1. C4H12F2Ga2Br2O8P2 [P-1]: ML-r2SCAN+rVV10 E_CB2 − E_CB1 0.66 eV
2. CaCu4InGa2 [R-3m]: ML-DFT-r2SCAN dielectric loss factor ε″ at 633 nm wavelength 16.4